Formula, Space group, Functional, E_form [eV atom⁻¹]
ordered Mg0.5Zn0.5Te, "I-42d, #122", ML-r²SCANh, -0.85